lanthanum titanium nickel germanide LaTi2Ni4Ge4 (space group Immm) by ML-DFT (r2SCAN) → interband ε2 (2 eV) 22